Machine-learning estimates for known or invented materials

Hf (0001) bonded to MoSi-ended Mo₅Si₃ (110) (W5Si3 structure); ML-r2SCAN+rVV10 (remark: this method failed a lab check); work of separation (WoS) 4.4 J/m2
ZnGaSe₂ (P4₂/mbc); ML-r2SCAN+rVV10; ΔHf -0.6 eV atom⁻¹
SrSnO₃ (Pm3̄m), strontium vacancy migration, ion charge: 2, path: the easiest; ML-HSE06 on a learned potential's paths; diffusion barrier 3.5 eV
Ba₃CdNb₂O₉ (P3̄m1); ML-r2SCANh; static dielectric constant κ 63